# Predictions of a model fitted to DFT for known or invented materials

At the ML-DFT-r2SCAN level, CsScZrTaN4 (space group R3m) shows an estimated E_gap of 0.00 eV.
According to ML-r2SCAN+rVV10, NiPd6Te (space group Pmmm) has a bulk modulus B0 of 170 GPa.